Approximate values from a learned model for real and hypothetical materials (not calculations)

formula	symmetry	system	method	c-axis lattice thermal conductivity [W m⁻¹ K⁻¹]
SrNdGaB4O10	Cc	at 300 K	ML-r2SCAN meta-GGA	2.88
Sb4O7	P-1	at 300 K	ML-r2SCAN meta-GGA	1.78
trigonal magnesium iridium fluoride (MgIrF$_{6}$)	P$\bar{3}$1c	at 300 K	ML-r2SCAN+U	7.1
monoclinic niobium cobalt cadmium oxide (NbCo$_{2}$CdO$_{4}$)	Cm	at 300 K	ML-r2SCAN+U	3.6
orthorhombic tantalum niobium sulfide (TaNbS$_{3}$)	Cmc2$_{1}$	at 300 K	ML-r2SCAN+rVV10	19.2
monoclinic FeSeS	P2/m	at 300 K	ML-r2SCAN meta-GGA	21.3
triclinic lanthanum yttrium oxide (La$_{4}$Y$_{2}$O$_{9}$)	P1	at 300 K	ML-r2SCAN meta-GGA	4.1
monoclinic strontium gallium scandium oxide (Sr$_{2}$GaScO$_{5}$)	P2$_{1}$/m	at 300 K	ML-r2SCAN+U	3.14